# Approximate values from a learned model for known or invented materials (not simulated directly)

Crystal & Symmetry & Method & Predicted band gap [eV] \\
\hline
SnAl$_2$Mn & No. 123 & ML-r2SCAN & 0.00 \\
Ca2MoTeO8 & P2 & ML-r2SCAN & 2.94 \\